| formula | space group | method | E_form [eV atom⁻¹] |
|---|---|---|---|
| Ag2OSc4 | I4/mmm, no. 139 | ML-r2SCAN+U | -1.1 |
| CdF22Hf3Li4Rh2 | Cmmm, no. 65 | ML-r²SCAN | -3.2 |
| Ca5Ga4Rh | P4/mmm | ML-r²SCAN | -0.4 |
| CaMnO2 | Pbca, no. 61 | ML-HSE | -2.4 |
| SrSi2Sb2O | P4/mmm | ML-GGA-PBEsol | -0.8 |
| Cr2In2N9W6 | P4mm, no. 99 | ML-r2SCAN+rVV10 | -0.4 |
| LaNi6Si2 | P4/mmm | ML-r²SCAN | -0.4 |
| AuCuSTe3 | P2_1/m, no. 11 | ML-r²SCAN | -0.1 |